Surrogate-model predictions

Within ML-r2SCAN+rVV10, the cubic Ge(111)/orthorhombic ScAlO3(001) interface is found to have a W_sep of 1.18 J/m^2.

the cubic NiSi2(111)/trigonal Sc2C(0001) interface was studied in ML-r2SCAN+rVV10, where its W_sep equals 3.17 J/m^2.

the orthorhombic Nb2C(100)/orthorhombic FeAs2(010) interface was studied in ML-r2SCAN+rVV10 (remark: this method failed a lab check: work of separation), where its W_sep equals 2.68 J/m^2.

a Cr(110)/Mo2N(101) stack was studied in ML-r2SCAN+rVV10 (remark: this method has passed no lab check, and failed one on pairs that react), where its W_sep equals 4.6 J/m^2.

Within ML-r2SCAN+rVV10, a Mg(0001)/NbB(010) stack (remark: this method has passed no lab check, and failed one on pairs that react) is found to have a W_sep of 2.61 J/m^2.

R-3m PtCoO2(0001) on R32 Ni3Se2(01-12) was studied in ML-r2SCAN+rVV10, where its W_sep equals 3 J/m^2.

R-3 Mo3Te4(01-12) on F-43m BeSe(110) was studied in ML-r2SCAN+rVV10 (remark: this method failed a lab check: work of separation), where its W_sep equals 0.33 J/m^2.

Within ML-r2SCAN+rVV10, the trigonal HfTe2(0001)/monoclinic TaSe3(10-1) interface is found to have a W_sep of 0.24 J/m^2.

Within ML-r2SCAN+rVV10, the hexagonal Ti5Si3(0001)/cubic TbMg(100) interface is found to have a W_sep of 2.71 J/m^2.

Within ML-r2SCAN+rVV10, Pm-3m YMg(110) on Fm-3m CoSi2(111) is found to have a W_sep of 3.01 J/m^2.

Within ML-r2SCAN+rVV10, the orthorhombic MoP2(010)/monoclinic ScTaO4(010) interface (remark: this method failed a lab check: work of separation) is found to have a W_sep of 0.49 J/m^2.

Within ML-r2SCAN+rVV10, P21/c La2Si2O7(011) on P63/mmc MoS2(0001) is found to have a W_sep of 0.32 J/m^2.

Within ML-r2SCAN+rVV10, the cubic Ag(100)/hexagonal Zr5Al3C(0001) interface is found to have a W_sep of 2.57 J/m^2.

Within ML-r2SCAN+rVV10, I4/mmm La2O2Te(101) on P-62m CaAgP(10-10) is found to have a W_sep of 1.37 J/m^2.

the cubic YbIn(110)/tetragonal Ga2AsP(001) [zincblende (100)] interface was studied in ML-r2SCAN+rVV10 (remark: this method failed a lab check: work of separation), where its W_sep equals 1.78 J/m^2.

Within ML-r2SCAN+rVV10, I4/mcm Ta2Ni(110) on P-3m1 HfS2(0001) (remark: this method failed a lab check: work of separation) is found to have a W_sep of 2.09 J/m^2.

Within ML-r2SCAN+rVV10, Fm-3m NbC(100) on R-3 BaSnF6(01-12) (remark: this method failed a lab check: work of separation) is found to have a W_sep of 0.74 J/m^2.

Within ML-r2SCAN+rVV10, the orthorhombic IrSi(010)/tetragonal SrZnF4(101) interface (remark: this method failed a lab check: work of separation) is found to have a W_sep of 1.56 J/m^2.

Within ML-r2SCAN+rVV10, the cubic ZrN(100)/orthorhombic Pd3S(111) interface is found to have a W_sep of 2.8 J/m^2.

Within ML-r2SCAN+rVV10, the orthorhombic WTe2(001)/tetragonal CsAgO(110) interface (remark: this method failed a lab check: work of separation) is found to have a W_sep of 0.37 J/m^2.

the monoclinic LaTaO4(100)/orthorhombic Sb2S3(100) interface was studied in ML-r2SCAN+rVV10, where its W_sep equals 0.44 J/m^2.

Within ML-r2SCAN+rVV10, an Au(111)/V2O5(001) stack (remark: this method failed a lab check: a work of adhesion's change between two substrates) is found to have a W_sep of 0.51 J/m^2.

Pm-3m LaCd(100) on Pm-3m MgAu(111) was studied in ML-r2SCAN+rVV10, where its W_sep equals 2.58 J/m^2.

Pnnm Zr2Se(010) on Fm-3m Cu(111) was studied in ML-r2SCAN+rVV10, where its W_sep equals 2.72 J/m^2.

Within ML-r2SCAN+rVV10, the tetragonal Ga2Te5(100)/cubic AgBr(111) interface is found to have a W_sep of 0.46 J/m^2.

Within ML-r2SCAN+rVV10, the rhombohedral Zr3O(10-11)/tetragonal TaAs(103) interface is found to have a W_sep of 2.79 J/m^2.

the cubic Fe3O4(100)/tetragonal AlInAs2(001) [zincblende (100)] interface was studied in ML-r2SCAN+rVV10 (remark: this method failed a lab check: work of separation), where its W_sep equals 1.06 J/m^2.

Within ML-r2SCAN+rVV10, the cubic Fe(111)/trigonal Ge2As2Te5(0001) interface (remark: this method failed a lab check: work of separation) is found to have a W_sep of 2.28 J/m^2.

Within ML-r2SCAN+rVV10, the tetragonal NbIr(101)/cubic Mo3Ga(100) interface is found to have a W_sep of 4.94 J/m^2.

Within ML-r2SCAN+rVV10, the monoclinic AlNbO4(20-1)/trigonal Te(10-10) interface is found to have a W_sep of 0.29 J/m^2.

the cubic HfRu(100)/cubic Na2S(111) interface was studied in ML-r2SCAN+rVV10 (remark: this method failed a lab check: work of separation), where its W_sep equals 0.97 J/m^2.

R-3m PtTe(0001) on Im-3m Fe(111) was studied in ML-r2SCAN+rVV10, where its W_sep equals 2.59 J/m^2.